Q: What does ML-r²SCAN with HSE06 band edges give for a N_{O} center in CaO8ThV2 (I-4m2, no. 119) (growth conditions giving the lowest defect formation energy) (remark: further charges may be stable)?
A: The midgap formation energy is 3.4 eV.